Surrogate-model predictions

surrogate r2SCAN+rVV10 predicts that ThCu2P2(0001)/cubic PbTiO3(110) has a work of separation W_sep of 0.68 J/m2.
surrogate r2SCAN+rVV10 gives HfSe2(0001)/Al5C3N(0001) a work of separation W_sep of 0.37 J/m2.
surrogate r2SCAN+rVV10 gives Rh(100)/NbO(100) a work of separation W_sep of 5.39 J/m2.
surrogate r2SCAN+rVV10 gives Bi2O2Te(103)/BaZrN2(001) a work of separation W_sep of 0.88 J/m2.
surrogate r2SCAN+rVV10 gives MgGeN2(100)/Na2HgO2(001) a work of separation W_sep of 0.9 J/m2.
surrogate r2SCAN+rVV10 gives Ni2Si(100)/SrBr2(100) (remark: this method failed a lab check: work of separation) a work of separation W_sep of 0.94 J/m2.
surrogate r2SCAN+rVV10 gives Nb4AlC3(0001)/RbSmO2(10-14) (remark: this method failed a lab check: work of separation) a work of separation W_sep of 1.18 J/m2.
surrogate r2SCAN+rVV10 gives Fm-3m Pt(110) on Fd-3m LaRh2(111) a work of separation W_sep of 3.89 J/m2.
surrogate r2SCAN+rVV10 gives Cmcm VB(001) on Pnma TiB(001) a work of separation W_sep of 4.87 J/m2.
surrogate r2SCAN+rVV10 gives SrPd2(111)/Nb2O5(100) (remark: this method failed a lab check: work of separation) a work of separation W_sep of 1.52 J/m2.
surrogate r2SCAN+rVV10 gives FePt(001)/ferroelectric orthorhombic ZrO2(100) (remark: this method failed a lab check: work of separation) a work of separation W_sep of 2.09 J/m2.
surrogate r2SCAN+rVV10 gives LiO(0001)/NaF(100) a work of separation W_sep of 0.74 J/m2.
surrogate r2SCAN+rVV10 predicts that ZrH2(101)/Ta3N5(001) (remark: this method failed a lab check: work of separation) has a work of separation W_sep of 1.78 J/m2.
surrogate r2SCAN+rVV10 predicts that Fm-3m Ag(110) on Fd-3m ZnCr2O4(110) (remark: this method failed a lab check: work of separation) has a work of separation W_sep of 1.33 J/m2.
surrogate r2SCAN+rVV10 predicts that TiSi(210)/Hf2Te(100) has a work of separation W_sep of 1.91 J/m2.
surrogate r2SCAN+rVV10 predicts that RbN3(001)/SrTiO3(100) has a work of separation W_sep of 0.6 J/m2.
surrogate r2SCAN+rVV10 gives YGe3(010)/CaIn2P2(10-12) (remark: this method failed a lab check: work of separation) a work of separation W_sep of 1.87 J/m2.
surrogate r2SCAN+rVV10 predicts that NiB(110)/LiPd(10-11) has a work of separation W_sep of 2.7 J/m2.
surrogate r2SCAN+rVV10 predicts that Ba3As2O8(01-12)/GdGaO3(001) has a work of separation W_sep of 1.62 J/m2.
surrogate r2SCAN+rVV10 predicts that VB2(10-11)/hexagonal MoS2(0001) (remark: this method failed a lab check: work of separation) has a work of separation W_sep of 0.54 J/m2.
surrogate r2SCAN+rVV10 gives Y2C(10-14)/TaAs(001) a work of separation W_sep of 2.65 J/m2.
surrogate r2SCAN+rVV10 gives Tl(0001)/PdSi(011) (MnP type) (remark: this method has passed no lab check, and failed one on pairs that react) a work of separation W_sep of 1.4 J/m2.
surrogate r2SCAN+rVV10 predicts that YSb(100)/NbC(100) has a work of separation W_sep of 1.02 J/m2.
surrogate r2SCAN+rVV10 gives Bi2Sn2O7(110)/ferroelectric orthorhombic ZrO2(110) a work of separation W_sep of 1.65 J/m2.